ML-r²SCAN with HSE06 band edges predicts that Bi at the O position in monoclinic SrSe3O10 [P21/c] (remark: further charges may be stable) has an E_CBM - E(+1/0) of 1.90 eV.

ML-DFT-r2SCAN gives triclinic Bi4GaFe3O12 [P1] a Weiss temperature θW of -821 K.

ML-DFT-HSE06 predicts that Sn(BrO3)4 [P-1] has a predicted smallest valence-to-conduction band separation at the same k-point of 4.65 eV.

ML-DFT-r2SCAN gives Mg8Cr2Ag [C2/m] an ε2 at 0.75 eV excluding the intraband (Drude) term of 68.